| compound | method | remark | Schottky barrier to the conduction band [eV] |
|---|---|---|---|
| Ni₂Si(100) contact on BeSe(110) | ML-r2SCAN+rVV10 with HSE06 band edges | this method failed a lab check | 1.74 |
| TaB₂(101̄2) contact on Mg₂PN₃(100) | ML-r2SCAN+rVV10 with HSE06 band edges | this method failed a lab check | 2.61 |
| P42/mnm RuO2(100) on P21/c Sr2TiO4(10-1) | ML-r2SCAN+rVV10 with HSE06 band edges | this method failed a lab check | 3.32 |
| Pm-3m FeNi3(111) on Pnma Sr2Ge(100) | ML-r2SCAN+rVV10 with HSE06 band edges | this method failed a lab check | 0.20 |
| Fd-3m YNi2(110) on R3m CsGeI3(11-20) | ML-r2SCAN+rVV10 with HSE06 band edges | this method failed a lab check | 0.77 |
| NbPd₃(112) contact on Lu₂Si₂O₇(110) | ML-r2SCAN+rVV10 with HSE06 band edges | this method failed a lab check | 2.30 |
| Al(111) contact on NaCl(100), fit 2 | ML-r2SCAN+rVV10 with HSE06 band edges | this method failed a lab check | 2.80 |
| RuO₂(100) contact on MgO(100) | ML-r2SCAN+rVV10 with HSE06 band edges | this method failed a lab check | 4.58 |
| Fe₂B(001) contact on Na₂PtO₂(001) | ML-r2SCAN+rVV10 with HSE06 band edges | this method failed a lab check | 2.04 |
| Fe₂B(101) contact on PbTe(100) | ML-r2SCAN+rVV10 with HSE06 band edges | this method failed a lab check | -0.31 |
| Fm-3m HfB12(111) on Pm-3m Mg3GeO(110) | ML-r2SCAN+rVV10 with HSE06 band edges | this method failed a lab check | 0.65 |
| TiAl₃(101) contact on La₂SiO₅(100) | ML-r2SCAN+rVV10 with HSE06 band edges | this method failed a lab check | 1.65 |
| Pt(110) contact on CaZrO₃(001) | ML-r2SCAN+rVV10 with HSE06 band edges | this method failed a lab check | 2.79 |
| Fd-3m PrMg2(111) on Pnma MoO3(100) | ML-r2SCAN+rVV10 with HSE06 band edges | this method failed a lab check; 4f levels left out | 0.10 |
| P-31m Ta2N(10-10) on Fm-3m Li2O(111) | ML-r2SCAN+rVV10 with HSE06 band edges | this method failed a lab check | 2.50 |
| In(101) contact on SrMg₂As₂(0001) | ML-r2SCAN+rVV10 with HSE06 band edges | this method failed a lab check | 0.91 |
| Ba₃SnO(100) contact on SrGa₄O₇(100) | ML-r2SCAN+rVV10 with HSE06 band edges | this method failed a lab check | 0.44 |
| Zr₅Si₃(0001) contact on hexagonal CdSe(101̄0) | ML-r2SCAN+rVV10 with HSE06 band edges | this method failed a lab check | -0.20 |
| Mo₂C(010) contact on BaTe₂(100) | ML-r2SCAN+rVV10 with HSE06 band edges | this method failed a lab check | 0.89 |
| P63/m Nb3Te4(10-10) on I-42d MgSiAs2(101) | ML-r2SCAN+rVV10 with HSE06 band edges | this method failed a lab check | 0.84 |
| CuAu₃(110) contact on YCrO₃(100) | ML-r2SCAN+rVV10 with HSE06 band edges | this method failed a lab check | 2.42 |
| I4/mmm VNi3(001) on P63/mmc YCuO2(11-20) | ML-r2SCAN+rVV10 with HSE06 band edges | this method failed a lab check | 1.55 |
| TiGe₂(001) contact on BaCu₂O₂(112) | ML-r2SCAN+rVV10 with HSE06 band edges | this method failed a lab check | 0.75 |
| Co₂MnSi(110) contact on CaO₂H₂(0001), fit 2 | ML-r2SCAN+rVV10 with HSE06 band edges | this method failed a lab check | 3.86 |
| TbHg(110) contact on BeO(101̄0) | ML-r2SCAN+rVV10 with HSE06 band edges | this method failed a lab check; 4f levels left out | 4.40 |
| P4/mmm BaNb4O6(001) on I4mm BaSrTi2O6(100) [perovskite (110)] | ML-r2SCAN+rVV10 with HSE06 band edges | this method failed a lab check | 0.13 |
| PdGe(111) contact on Li₂CN₂(101) | ML-r2SCAN+rVV10 with HSE06 band edges | this method failed a lab check | 2.81 |
| V₃Ge(111) contact on Nd₂O₃(0001) | ML-r2SCAN+rVV10 with HSE06 band edges | this method failed a lab check; 4f levels left out | 1.29 |
| CoSi(110) contact on hexagonal MoS₂(0001) | ML-r2SCAN+rVV10 with HSE06 band edges | this method failed a lab check | 0.62 |
| Pm-3m TmTl(100) on P31c Si3N4(10-10) | ML-r2SCAN+rVV10 with HSE06 band edges | this method failed a lab check; 4f levels left out | 3.25 |
| Cu₃Al(100) contact on CdZnTe₂(100) [zincblende (110)] | ML-r2SCAN+rVV10 with HSE06 band edges | this method failed a lab check | 0.58 |
| NdPt₂(100) contact on KAuO₂(001) | ML-r2SCAN+rVV10 with HSE06 band edges | this method failed a lab check; 4f levels left out | 0.60 |